ML-r²SCAN+U and HSE06 predicts that tetragonal Ga₂FeO₄ in I4₁/amd has a refractive index of 1.96.

ML-r2SCAN meta-GGA gives tetragonal GaScP₂ in I-42d a refractive index of 3.07.

ML-HSE06 hybrid DFT gives orthorhombic TaHfTbN₄ in Pbca a refractive index of 2.88.

ML-HSE06 hybrid DFT gives tetragonal MoCu₂O₄ in I4₁/a a refractive index of 2.38.

ML-HSEsol, of the electrons alone, at long wavelengths gives monoclinic BiHfScBaSe₆ in Pc a refractive index of 2.96.

ML-r²SCANh, of the electrons alone, at long wavelengths predicts that monoclinic Cs₂Sb₄O₁₁ in C2/m has a refractive index of 1.80.

ML-r²SCAN and r²SCAN+rVV10 gives RaSr4Te5 in I4/mmm a refractive index of 2.32.

ML-r²SCAN and r²SCAN+rVV10 predicts that Na3Sc2TiTe6 in C2/m has a refractive index of 2.92.

ML-r²SCAN and r²SCAN+rVV10 gives trigonal Tl₆Al₂Ge₆S₉ in P321 a refractive index of 3.06.

ML-HSE06 hybrid DFT gives triclinic AsOCl₃ in P1 a refractive index of 1.70.

ML-r²SCAN, of the electrons alone, at long wavelengths gives triclinic SnHfCe₄O₁₂ in P1 a refractive index of 2.42.

ML-r2SCAN meta-GGA gives monoclinic Be₂Ge₂AsSb₃ in C2 a refractive index of 3.78.